{"compound": "fcc elemental rhodium", "system": "isolated Sb solute atom", "method": "ML-r²SCAN", "heat of solution from its element [eV]": -0.5}
{"compound": "zirconium (Zr)", "space_group": "Pm-3n", "system": "isolated Mg solute atom", "method": "ML-r²SCAN", "heat of solution from its element [eV]": 0.1}